ML-estimated electronic dielectric constant of NaMn$_3$CoF$_{10}$ is 2.17 at RT.